Rough figures, taken from calculations and perturbed at random

We ran approximate HSE06 on Li at an interstitial site and substitutional Zr on the Hf site on neighbouring sites in monoclinic HfO2 (space group P21/c) and found that its equilibrium binding energy at mid-gap is 0.12 eV.